Estimates, from a fitted model

For each compound: ML-estimated band gap E_g [eV]; ML-estimated melting point [K]; ML-estimated thermal conductivity [W/(m K)]
HgRb2Sb4S8, 1.99 784 0.65
Mg2Cu0.01Ag0.99InS4, 2.74 1388 1.83
Ru0.9Ir0.1O2, 0.56 1734 25.7
monoclinic AlTlS2 (C2/c, #15), 2.74 1095 1.14
Ba2SrCa6N6, 2.15 1466 1.71
KSe6S2, 1.92 555 0.89
Gd2CBr2, 0.46 1444 2.82
I8Cl3, 1.54 331 0.62
TlLaS2, 2.46 1495 1.22
Ca2As, 0.70 1824 2.51
Zn0.01Ga0.99P0.99O0.01, 2.22 1600 40.7
Cs3Bi1.11P0.89Cl9, 2.84 782 0.310
NbKS3, 1.19 1162 1.13
BiY3PS5Br5, 2.16 1036 0.73
Gd0.98Tb0.02AlO3, 7.14 2279 5.7
Ca0.8Cu0.2O, 2.22 2244 4.61
K2Na2B10O17, 5.15 1016 2.70
In2CuTe4, 0.88 989 1.97
PrIn3Se6, 0.99 1255 0.62
CrCl1.9Br0.1, 3.09 1033 1.36
BiCsSeS, 1.11 1020 0.52
AgAlSiS4, 3.63 1177 0.89
tetragonal Na0.15Li0.85HgPO4 (P-421m, #113), 4.06 1007 1.73
SmOI, 4.35 1731 2.85
Ba3CeP3, 0.88 1646 0.97
Ba2SiSe4, 3.00 1506 0.82
K0.98Rb0.02Cu3S2, 1.46 1105 0.82
Ba2CdB1.6In0.4O6, 3.77 1583 1.78
SnKAsS, 1.32 881 1.41
Pr2Ge2O7, 4.73 1709 2.16
FeSeO4 (ferrous selenate), 2.39 957 3.57
Mg0.69Ni0.31O, 4.40 2552 15.7